None of the values below was calculated or measured; each is a machine-learned estimate of what the named method would yield. Some random noise has been added.

With estimated r²SCAN, the dopant segregation energy (positive if the dopant prefers the semiconductor interior to every interface site) for the Er/Si(110) interface with sulfur at a site normally held by Si (remark: an idealized interface) is -2.42 eV.
What does estimated r²SCAN give for the solute segregation energy (energy with the dopant at its preferred interface site less that with it in the semiconductor) of a substitutional boron atom placed at the Tl (hcp)-on-SiGe(100) interface (remark: an idealized interface)? -0.3 eV.
According to estimated r²SCAN, the segregation energy per dopant atom for carbon at a site normally held by Ge at the TaRu/Ge(100) interface (remark: an idealized interface) equals about -1.6 eV.
According to estimated r²SCAN, the interfacial segregation energy for sulfur on the Si sublattice at the interface of Pt2Si on Si(111) (remark: an idealized interface) equals -1.80 eV.
The estimated r²SCAN prediction for the segregation energy (negative when the best interface site is more stable than a site inside the semiconductor) of the Nb_i defect placed at the K-on-Si(100) interface (remark: an idealized interface) is -0.8 eV.
